Machine-learning estimates, not calculations

- zinc-blende AlAs in F-43m, Nb on Al's site next to P on As's site: ML-estimated HSE06 (remark: shallow levels aren't counted) ε(0/-1) measured down from the conduction band edge 0.01 eV
- zinc-blende GaP in F-43m, Mg on Ga's site next to Ta on Ga's site: ML-HSE06 (remark: shallow levels aren't counted) energy of the +1/0 transition below the conduction band bottom 1.11 eV